{"formula": "a-Lu0.8Zr0.2O1.6/ML tungsten diselenide stack", "xc": "ML-r²SCAN with hybrid band edges", "remark": "a learned potential made the glass; this method failed a lab check", "conduction band offset (barrier for electrons) [eV]": 2.36}
{"formula": "a-La0.9Zn0.1O1.45/4H-SiC stack", "xc": "ML-r²SCAN with hybrid band edges", "remark": "a learned potential made the glass; this method failed a lab check", "conduction band offset (barrier for electrons) [eV]": 0.03}
{"formula": "a-Ba2Nb2O7/SiGe stack", "xc": "ML-r²SCAN with hybrid band edges", "remark": "a learned potential made the glass; this method failed a lab check", "conduction band offset (barrier for electrons) [eV]": 1.54}
{"formula": "a-Zr0.6Ga0.4O1.8/SiGe3 stack", "xc": "ML-r²SCAN with hybrid band edges", "remark": "a learned potential made the glass; this method failed a lab check", "conduction band offset (barrier for electrons) [eV]": 1.63}
{"formula": "a-Pr0.6Zr0.4O1.46N0.16/indium arsenide stack", "xc": "ML-r²SCAN with hybrid band edges", "remark": "a learned potential made the glass; this method failed a lab check; 4f levels left out", "conduction band offset (barrier for electrons) [eV]": 2.98}
{"formula": "a-Al0.8Nb0.2O1.7/ML molybdenum ditelluride stack", "xc": "ML-r²SCAN with hybrid band edges", "remark": "a learned potential made the glass; this method failed a lab check", "conduction band offset (barrier for electrons) [eV]": 0.88}
{"formula": "amorphous B0.8Hf0.2O1.6 on Si3Ge", "xc": "ML-r²SCAN with hybrid band edges", "remark": "a learned potential made the glass; this method failed a lab check", "conduction band offset (barrier for electrons) [eV]": 3.09}
{"formula": "amorphous La0.9B0.1O1.5 on 4H-SiC", "xc": "ML-r²SCAN with hybrid band edges", "remark": "a learned potential made the glass; this method failed a lab check", "conduction band offset (barrier for electrons) [eV]": 0.29}